Surrogate-model predictions

Crystal, Method, Remark, Work of separation [J/m²]
Y4C5(110) (Pbam) covered by TiRu(111) (Pm-3m), estimated r2SCAN+rVV10, -, 3.1
TlErS2(0001) (R-3m) covered by Ir(111) (Fm-3m), estimated r2SCAN+rVV10, this method failed a lab check: work of separation, 0.9
CdP2(010) (Pna21) covered by TiAl(101) (P4/mmm), estimated r2SCAN+rVV10, this method failed a lab check: work of separation, 1.8
ZnWO4(010) (P2/c) covered by Na2HgO2(001) (I4/mmm), estimated r2SCAN+rVV10, -, 0.7
LaNi2(110) (Fd-3m) covered by VH2(110) (Fm-3m), estimated r2SCAN+rVV10, -, 2.8
Nb2B3(010) (Cmcm) covered by V3S(110) (I-42m), estimated r2SCAN+rVV10, -, 4.8
CaGeN2(001) (I-42d) covered by Nb3Au(100) (Pm-3n), estimated r2SCAN+rVV10, this method failed a lab check: work of separation, 3.9
Ba2BiSbO6(0001) (R-3) covered by BaAg5(0001) (P6/mmm), estimated r2SCAN+rVV10, this method failed a lab check: work of separation, 1.2